# Approximate values from a learned model for real and hypothetical materials (not calculations)

In(101) on MgF2(101) (rutile structure) by ML-r²SCAN+rVV10 with HSE06 band edges → electron barrier 2.7 eV
hexagonal LaGa2(10-12) contact on tetragonal K2HgO2(001) by ML-r²SCAN+rVV10 with HSE06 band edges (remark: this method failed a lab check) → electron barrier 0.6 eV